# Estimates from a network trained on simulations for known or invented materials (not calculations)

Calculations on Zr5Cu10Si16 in F-43m with ML-r2SCAN, quasi-harmonic to first order yield a mean linear thermal expansion at 300 K by r2SCAN of 10 10⁻⁶/K. Calculations on amorphous As-W-Si-Se (26 at.% W, 20 at.% Si and 16 at.% Se, balance As) with ML-r2SCAN+rVV10 (remark: a learned potential made the glass) yield a Young's modulus of 72 GPa. With ML-DFT-HSE06, we obtain for As$_{8}$Cs$_{8}$KYZr$_{3}$ in P$\bar{1}$, #2 an estimated band gap of 1.5 eV. With ML-r2SCAN+rVV10, we obtain for P-3m1 MgCl2(0001) on P-3m1 SrZn2P2(0001) (remark: this method failed a lab check) a work of separation of 0.3 J/m². With ML-DFT-r2SCAN, we obtain for a (11$\bar{2}$0)-oriented surface of Ca$_{3}$HfRu$_{4}$ in R$\bar{3}$m, #166 a work function of 3.2 eV. With ML-r2SCAN+rVV10, we obtain for AlCuSe$_{8}$Zn$_{6}$ in F$\bar{4}$3m, #216 a mean electron effective mass of 0.14 electron masses. With ML-r2SCAN+rVV10, we obtain for monolayer MoSSe (Se side down) contacted by CoSi$_{2}$(111) a unrelaxed work of separation of 0.4 J/m². With ML-DFT-r2SCAN, we obtain for W alloyed with Fe (T = 550 K) a free energy of segregation to grain boundaries of -0.9 eV.